| Formula | Space group | Functional | Remark | Highest optical phonon frequency at Γ [cm⁻¹] |
|---|---|---|---|---|
| yttrium orthovanadate | No. 63 | ML-r2SCAN meta-GGA | without LO-TO splitting | 941 |
| lanthanum tantalate | No. 119 | ML-r2SCAN meta-GGA | without LO-TO splitting | 784 |
| YBi3S6 | No. 11 | ML-r2SCAN+rVV10 | without LO-TO splitting | 311 |
| Al2MgSr2 | No. 162 | ML-r2SCAN meta-GGA | without LO-TO splitting | 296 |
| HfTiSi2O8 | I-4m2 | ML-r2SCAN meta-GGA | without LO-TO splitting | 1024 |
| Ru4SeS7 | No. 146 | ML-r2SCAN+rVV10 | without LO-TO splitting | 441 |
| Mg2SnSiAs4 | I-4 | ML-r2SCAN meta-GGA | without LO-TO splitting | 372 |
| Zr2H6MnO6P2 | No. 2 | ML-r2SCAN+rVV10 | without LO-TO splitting | 3004 |